Estimated by a model fitted to DFT

We ran ML-estimated HSE06 on vacancy-mediated Ti diffusion on the C sublattice in SiC (space group #216) (3C, singly positive) and found that its migration barrier is 5.91 eV.